Neural-network predictions (not simulated directly).

formula, symmetry, method, result
RhSiSe, P21/c, ML-r2SCAN+rVV10, hole mass 0.45 m_e
PbRbPO4, P21/m, "ML-r2SCAN, averaged at 300 K, over all directions", mean hole mass 3.8 mₑ
C7H8CuIN2O2, P-1, ML-r2SCAN+rVV10, hole mass 7.2 m_e
K3PuNp3S8 (potassium plutonium neptunium sulfide), R-3m, ML-r2SCAN+rVV10, hole mass 2.34 m_e
CsCuZrSe3 (cesium copper zirconium selenide), Cmcm, ML-DFT-r2SCAN, hole mass 0.47 m_e
CaHgZn2S4 (calcium mercury zinc sulfide), I-42m, ML-DFT-r2SCAN, hole mass 1.29 m_e
Ca2LaGe2BO9, P-1, ML-DFT-r2SCAN, hole mass 8.1 m_e
Na4Ac3NpS8 (sodium actinium neptunium sulfide), R-3m, ML-r2SCAN+rVV10, hole mass 4.8 m_e
C15H14N2S2, C2/c, ML-r2SCAN+rVV10, hole mass 7.7 m_e
PaNa3Ba2Se2S4, C222, ML-DFT-r2SCAN, hole mass 1.73 m_e
ZnV2O4, P1, ML-r2SCAN+U, hole mass 7.3 m_e
LaNdCrN4, P21/m, ML-DFT-r2SCAN, hole mass 1.86 m_e